Estimated by a model fitted to DFT

Compound	Method	Remark	Interfacial work of separation [J/m²]
face-centered cubic Pb(100) on tetragonal TaRu(101)	estimated r2SCAN+rVV10	-	2.25
Cmmm Ta5B6(010) on I4/mmm Ca4P2O(001)	estimated r2SCAN+rVV10	this method failed a lab check: work of separation	1.74
rhombohedral Ni3C(01-12) on hexagonal AlN(10-10)	estimated r2SCAN+rVV10	this method failed a lab check: work of separation	2.6
Fd-3m ScNi2(100) on Im-3m Mo(110)	estimated r2SCAN+rVV10	-	4.08
tetragonal CoPt(100) on tetragonal Mo5Ge3(101)	estimated r2SCAN+rVV10	-	4.07
face-centered cubic Al(100) on orthorhombic Ag2SO4(011)	estimated r2SCAN+rVV10	this method failed a lab check: work of separation	1.59
face-centered cubic Pt(111) on orthorhombic Mo2C(111)	estimated r2SCAN+rVV10	-	4.57
rhombohedral PdCoO2(01-15) on rhombohedral ZnPtF6(01-12)	estimated r2SCAN+rVV10	this method failed a lab check: work of separation	1.25
Pb(001)/tungsten carbide-type TaN(10−10) stack	estimated r2SCAN+rVV10	this method has passed no lab check, and failed one on pairs that react	0.84
cubic AuZn(100) on D03-ordered Fe3Al(100)	estimated r2SCAN+rVV10	-	3.25
tetragonal SnO(001) on tetragonal Ba2CaWO6(110)	estimated r2SCAN+rVV10	-	0.4
orthorhombic AgCuS(100) on orthorhombic Rb2P3(111)	estimated r2SCAN+rVV10	-	0.58
NiAl(110)/Co-terminated CoSi(111) stack	estimated r2SCAN+rVV10	this method has passed no lab check, and failed one on pairs that react	3
P6/mmm TiB2(10-12) on R-3m Y2C(0001)	estimated r2SCAN+rVV10	-	2.95
cubic CoSi2(110) on rhombohedral LaAlO3(01-12)	estimated r2SCAN+rVV10	this method failed a lab check: work of separation	1.5
cubic TaC(100) on tetragonal Mo2N(101)	estimated r2SCAN+rVV10	-	3.53
cubic TaN(100) on trigonal Ti6O(10-10)	estimated r2SCAN+rVV10	-	3.42
Pm-3n Mo3Si(110) on P63/mmc C(0001)	estimated r2SCAN+rVV10	-	1.02
Al3Sc(111)/ZrO2-terminated BaZrO3(001) stack	estimated r2SCAN+rVV10	this method failed a lab check: a work of adhesion's change between two substrates	1.13
P63/mcm Zr5Si3(0001) on P4/mmm MnPd(110)	estimated r2SCAN+rVV10	-	3.23
face-centered cubic Pd(110) on rhombohedral Pt2Te3(0001)	estimated r2SCAN+rVV10	-	2.02
Cu3Au-type VIr3(100) on D03 LaMg3(110)	estimated r2SCAN+rVV10	-	3.89
R32 Ni3Se2(01-12) on P21/c As2S3(010)	estimated r2SCAN+rVV10	this method failed a lab check: work of separation	0.42
tetragonal FePt(100) on orthorhombic Ir2Si(010)	estimated r2SCAN+rVV10	-	4.3
tetragonal NbAs(001) on cubic SrPd2(100)	estimated r2SCAN+rVV10	-	2.86
I41md NbP(101) on Cmcm YGe(010)	estimated r2SCAN+rVV10	-	2.56
pyrite-type PdAs2(100) on orthorhombic Cr3C2(001)	estimated r2SCAN+rVV10	-	3.03
cubic ZnS(100) on tetragonal SrMoO4(001)	estimated r2SCAN+rVV10	-	0.84
Sr(111)/La2SiO5(100) stack	estimated r2SCAN+rVV10	this method failed a lab check: a work of adhesion's change between two substrates	0.76
Tl(0001)/LaPO4(010) stack	estimated r2SCAN+rVV10	this method failed a lab check: a work of adhesion's change between two substrates	0.39
hexagonal MnBi(10-10) on rhombohedral CuRhO2(01-12)	estimated r2SCAN+rVV10	this method failed a lab check: work of separation	1.68
Im-3m Na(110) on I-42d CdSnAs2(110)	estimated r2SCAN+rVV10	this method failed a lab check: work of separation	1.2